# Surrogate-model predictions for materials that may not exist (not simulated directly)

With ML-r2SCAN with HSE06 band edges, we obtain for Mo2S3/GaN(10-10) (remark: this method failed a lab check) an electron barrier of 1.31 eV.

Calculations on amorphous 58.6HfO2–30.9SiO2–10.5Al2O3 (mol%) with ML-DFT-r2SCAN (remark: a learned potential made the glass) yield a static dielectric constant of 11.6.

With ML-DFT-r2SCAN, we obtain for Li6SiO4(SeO4) (I41/amd) (at 300 K) an isotopically pure lattice thermal conductivity of 4.9 W/(m K).

Calculations on C2/m ZnV2O6(001) on P41212 SiO2(001) with ML-r2SCAN+rVV10 with HSE06 band edges yield a valence offset (film less substrate) of 0.78 eV.

Calculations on the YNiSb(110) [F-43m]/SrTe(100) [Fm-3m] heterojunction with ML-r2SCAN+rVV10 with HSE06 band edges yield a valence offset (film less substrate) of 1.56 eV.

Calculations on the phosphorene monolayer/CoSi2(111) interface with ML-r2SCAN+rVV10 yield a unrelaxed work of separation of 1.28 J/m².

Calculations on the (001) surface of C13H12O2 (P-1) (from the bulk band edges) with ML-DFT-HSE06 yield an ionization energy of 5.63 eV.

Calculations on Ga4SrS7 (Pmn21, No. 31) with ML-r2SCAN+rVV10 yield a bulk modulus of 32.2 GPa.

With ML-DFT-r2SCAN, we obtain for amorphous Hf63W29V8 oxide (remark: a learned potential made the glass) a static dielectric constant of 15.0.

With ML-DFT-r2SCAN, we obtain for PdFe3(021) surface (Cmmm, No. 65) a work function of 4.21 eV.

With ML-DFT-r2SCAN, we obtain for HgHo3LiSi2S7 (Cc, No. 9) a bulk modulus of 52 GPa.

Calculations on the TiN(100) [Fm-3m]/CuAlO2(01-12) [R-3m] contact with ML-r2SCAN+rVV10 with HSE06 band edges (remark: this method failed a lab check) yield an electron barrier of 0.95 eV.